Estimates, from a fitted model

# ML-estimated forbidden gap [eV]; ML-estimated melting point [kelvin]; ML-estimated static dielectric constant; ML-estimated bulk modulus [GPa]; ML-estimated coefficient of thermal conductivity [W/(m K)]
SrTl2S4 | 1.85 918 19.1 33.1 0.69
Eu3Y3TlCu6S11 | 1.76 1446 15.6 64 1.13
Tl1.6Cs0.4Se | 0.96 806 22.6 17.1 0.405
AsSeCl | 2.19 491 16.3 17.2 1.42
SrLa2W5O14 | 0.92 1956 22.2 150 3.04
ZnTeSe3 | 1.40 767 22.8 29.5 0.86
K2As8S3 | 1.74 681 12.7 17.1 1.35
LaZn3P2.9As0.1 | 0.40 1490 22.9 71 2.57
Cu0.8Ge0.2O | 1.71 1351 9.3 107 4.50
Ba0.5Ca0.5Se | 3.58 2024 11.0 44.6 3.49
PAgMo2O7 | 1.93 1343 11.7 107 2.82
K0.9Cs0.1ScS2 | 3.14 1732 12.7 52 3.04
CdHg3Se1.6S0.4Cl4 | 2.48 722 13.7 26.5 0.345
Ag8Sn3HgTe3O20 | 1.97 1142 13.0 109 1.79
Cu0.03Li0.97GaO2 | 3.96 1744 7.6 96 11.2
Dy0.2Zn3B1.8O6 | 3.10 1452 8.0 108 4.12
OBr2 | 2.07 321 5.7 11.0 1.73
Mn3In3BrO10 | 2.03 1590 15.7 139 3.24
Mg0.034Fe0.136ZrSe2 | 0.64 1599 30.2 47.4 2.36
Cs4CdF6 | 6.92 971 8.3 25.6 0.68
Sn0.99Al0.01Se2 | 1.16 912 17.5 32.4 5.1
Cu2Ga0.06Ge0.94Se3 | 1.10 986 13.9 47.7 1.59
MnAg4S3ClO8 | 3.25 827 9.5 45.3 0.60
Cd0.03In0.94Te0.06As0.97 | 0.56 1118 15.3 58 6.9
Ta0.37Hf0.5N0.63O1.5 | 2.64 2109 21.1 189 4.25
LiTaZn3O6 | 3.74 1672 14.3 122 2.77
germanous chloride (GeCl2) | 4.09 415 17.3 19.2 1.57
S3H9N | 4.21 404 5.9 11.0 1.75
CsSc0.97Cr0.03Se2O6 | 4.17 1180 9.0 31.8 1.56
Bi2Se2.09Te0.91 | 0.23 946 101 41.9 0.99
Rb2Cr2S2O11 | 1.93 1103 7.4 42.5 2.52
Ge2Os | 0.38 1553 33.8 193 6.1